Estimates, from a fitted model

# ML-estimated band gap [electronvolts]
Cd0.96Zn0.04O is 2.5
La0.8Bi1.2Mo3O12 is 2.9
Cs2PbBr5.31I0.69 is 2.2
Ba3SrNb2S9 (barium strontium niobium sulfide) is 1.8
Fe0.8La0.2Sb3O9 is 2.7
TiGeSe3 is 0.66
BaGe2Sb2 is 0.47
Cu2Ag5Se6Sb is 0.72
CsYCdTe0.1Se2.9 is 2.4
Ge0.97Sn0.03Te is 0.64
In3CuAg2Se6 (indium copper silver selenide) is 1.1
Al6GaTe10 (aluminum gallium telluride) (space group P3221) is 1.7
Tm1.94Yb0.06ZnS4 (thulium ytterbium zinc sulfide) is 2.8
Li0.57Zn0.5Ge1.5Ga0.43As3 is 1.2
NaTmTe2 (sodium thulium telluride) is 2.3
Nd4BrCl3O4 is 4.8